Estimates for ideal, clean interfaces

- AuCu3-type TmIn3(110)/α-V2C(010): surrogate r2SCAN+rVV10 separation work 3.02 J/m²
- P21/m PbTi3O7(100) on I-42d CaGeN2(110): surrogate r2SCAN+rVV10 separation work 1.39 J/m²
- FeB-type ZrGe(001)/tetragonal V5Si3(100): surrogate r2SCAN+rVV10 separation work 3.5 J/m²
- orthorhombic GeAsSe(001)/tetragonal CaMoO4(001): surrogate r2SCAN+rVV10 separation work 0.35 J/m²